1. Ta2O5/B2O3-doped HfO2 glass (3.1 mol% Ta2O5 and 1.6 mol% B2O3): ML-r2SCAN+rVV10 (remark: a learned potential made the glass) tensile modulus 147 GPa